Estimates from a network trained on simulations for possibly hypothetical materials (not calculations)

## Ni3Pt2Cu4 [C2/m]
ML-DFT (r2SCAN) results
plasma frequency: 4.52 eV